We used a machine-learned model to estimate what the named method would give for every value below; these are not calculations or measurements. Some random noise has been added.

In this work, the association energy for neutral pair from neutral constituents (energy released on pairing) for Fe on Mo's site next to Se on S's site in 2H-MoS2 (P63/mmc) at the estimated hybrid DFT (HSE06) level is 0.27 eV.
The estimated hybrid DFT (HSE06) value of the cluster binding energy (isolated neutral vacancy and dopants minus the neutral cluster) for a vacant site bordered by two Ga and two In in substitutional positions in diamond cubic Si (Fd-3m) is 6.3 eV.
Going by estimated r2SCAN+rVV10, the work of adhesion (energy per area to part the interface into relaxed surfaces, leaving the impurity where the energy is lower) for Ta(110)/BaO-terminated BaTiO₃(001) with a sheet density of 4.2e14 C atoms per cm² between film and substrate (remark: this method failed a lab check: a work of adhesion's change between two substrates) should be 0.9 J m⁻².
Estimated DFT (r2SCAN) puts the interfacial dopant segregation energy for the VIr₃/SiGe(110) interface with the O interstitial (remark: an idealized interface) at about -0.6 eV.
Density functional theory with estimated r2SCAN+rVV10 puts the film-substrate work of separation (including relaxation, with the impurity remaining on the surface where it is more stable) for Zn(0001) on Ti-terminated Ti₅Si₃(10-11) with 9.8 atoms of O per square nanometre between them (remark: this method has passed no lab check, and failed one on pairs that react) at 0.6 J m⁻².
